Estimates for ideal, clean interfaces

ML-predicted r2SCAN+rVV10 gives tetragonal FeF2(110) with a cubic Ta(110) overlayer (remark: this method failed a lab check: work of separation) a separation work of 1.95 J/m².
ML-predicted r2SCAN+rVV10 gives orthorhombic RuAs2(101) with a cubic TbNiSb(100) overlayer a separation work of 2.47 J/m².